Properties predicted by machine learning for possibly hypothetical materials (not first-principles results).

Within ML-r2SCAN, Sr2LaTaN4 (space group Pmn2_1) (at 300 K) is found to have an isotopically pure lattice thermal conductivity of 7 W/(m K).